Surrogate-model predictions

crystal	functional	remark	result
LaRu2(111) [Fd-3m]/ThN(111) [Fm-3m]	ML-predicted r2SCAN+rVV10	-	work of interfacial separation 2.35 J m-2
IrSi(011) [Pnma]/Nb5Te4(110) [I4/m]	ML-predicted r2SCAN+rVV10	-	work of interfacial separation 1.39 J m-2
Ni(001)/TiC(001) (rock salt type) stack	ML-predicted r2SCAN+rVV10	this method has passed no lab check, and failed one on pairs that react	work of separation (WoS) 3.56 J m-2
Zr(10-10) [P63/mmc]/TiAl3(001) [I4/mmm]	ML-predicted r2SCAN+rVV10	-	work of interfacial separation 3.74 J m-2
NdMg2(111) [Fd-3m]/Ho(10-11) [P63/mmc]	ML-predicted r2SCAN+rVV10	-	work of interfacial separation 2.21 J m-2
Si2N2O(110) [Cmc21]/Sr3P2O8(0001) [R-3m]	ML-predicted r2SCAN+rVV10	-	work of interfacial separation 1.97 J m-2
TaP(001) [I41md]/Fe4N(110) [Pm-3m]	ML-predicted r2SCAN+rVV10	-	work of interfacial separation 4.23 J m-2
I4/m Hf5Te4(110) on P21/c Pd7Se2(001)	ML-predicted r2SCAN+rVV10	-	work of interfacial separation 1.92 J m-2
Pnma SrSnO3(101) on R-3m NaErS2(10-14)	ML-predicted r2SCAN+rVV10	-	work of interfacial separation 1.74 J m-2
Au(111) [Fm-3m]/Pd2Ge(10-10) [P-62m]	ML-predicted r2SCAN+rVV10	-	work of interfacial separation 2.34 J m-2
TiAl(101) on Ni2Si(101) (Co2Si structure)	ML-predicted r2SCAN+rVV10	this method has passed no lab check, and failed one on pairs that react	work of separation (WoS) 3.79 J m-2
SrF2(110) [Fm-3m]/BaZnF4(010) [Cmc21]	ML-predicted r2SCAN+rVV10	-	work of interfacial separation 1.13 J m-2
Ta2Ni(110) [I4/mcm]/RuAl(110) [Pm-3m]	ML-predicted r2SCAN+rVV10	-	work of interfacial separation 4.98 J m-2
Na3P(0001) [P63/mmc]/Zn2PN3(100) [Cmc21]	ML-predicted r2SCAN+rVV10	-	work of interfacial separation 0.88 J m-2
Pnma GdScO3(100) on P21/c La2Si2O7(011)	ML-predicted r2SCAN+rVV10	-	work of interfacial separation 1.09 J m-2
Hf2S(0001) [P63/mmc]/HfB12(111) [Fm-3m]	ML-predicted r2SCAN+rVV10	-	work of interfacial separation 6.28 J m-2
Pm-3m NbRh3(110) on Fd-3m YIr2(110)	ML-predicted r2SCAN+rVV10	-	work of interfacial separation 5.39 J m-2
HfN(100) [Fm-3m]/Ti3AlC2(0001) [P63/mmc]	ML-predicted r2SCAN+rVV10	-	work of interfacial separation 2.57 J m-2
Pm-3m NdZn(111) on Fm-3m Au(111)	ML-predicted r2SCAN+rVV10	-	work of interfacial separation 2.92 J m-2
NbAs(001) [I41md]/TaSi2(10-10) [P6422]	ML-predicted r2SCAN+rVV10	-	work of interfacial separation 4.33 J m-2
Ti2GaN(0001) [P63/mmc]/ZrC(100) [Fm-3m]	ML-predicted r2SCAN+rVV10	-	work of interfacial separation 3.78 J m-2
Fm-3m KCl(100) on F-43m LiAlGe(110)	ML-predicted r2SCAN+rVV10	-	work of interfacial separation 0.28 J m-2
Fm-3m Ni(100) on I-42d CuBS2(101)	ML-predicted r2SCAN+rVV10	this method failed a lab check: work of separation	work of interfacial separation 2.66 J m-2
TiW(110) [Fd-3m] [bcc (110)]/TaIr3(110) [Pm-3m]	ML-predicted r2SCAN+rVV10	-	work of interfacial separation 5.83 J m-2